ML estimates for possibly hypothetical materials (not calculations):

Task: estimate the ML-r2SCAN meta-GGA result for CaRhF6 (Cm) (remark: without LO-TO splitting).
Answer: top optical phonon 637 cm-1

Q: What does ML-r2SCAN meta-GGA give for amorphous Co$_{83}$Nb$_{13}$Y$_4$ (remark: a learned potential made the glass)?
A: The formation energy is 0.08 eV/atom.

Q: What does ML-r2SCAN with HSE06 band edges give for the LaPt$_5$/β-Ga$_2$O$_3$(010) metal-semiconductor junction (remark: this method failed a lab check)?
A: The electron barrier is 0.77 eV.

Task: estimate the ML-r2SCAN meta-GGA result for LaMgPt2Ga (P21/m).
Answer: plasma frequency 3.98 eV

Q: What does ML-r2SCAN meta-GGA give for Ba$_6$Gd$_2$Sc$_3$Cl$_3$O$_{12}$ (C2/c)?
A: The static permittivity is 22.0.

Task: estimate the ML-r2SCAN+rVV10 result for magnesium(0001)/orthorhombic perovskite-structured yttrium orthoaluminate (100) (remark: this method failed a lab check).
Answer: work of separation 1.02 J/m²

Q: What does ML-r2SCAN meta-GGA give for Rb$_2$Al(IO$_3$)$_6$ (R$\bar{3}$)?
A: The estimated band gap is 0.00 eV.

Task: estimate the ML-HSE06 with spin-orbit coupling where it matters, over all directions result for Ca$_2$Bi$_2$O$_5$ (P2$_1$/c).
Answer: mean electron mass 0.62 m_e